Estimates from a network trained on simulations for known or invented materials.

We ran ML-r2SCAN+rVV10 on AuCs2Te2 [Immm] and found that its n-type DOS effective mass is 2.12 m_0.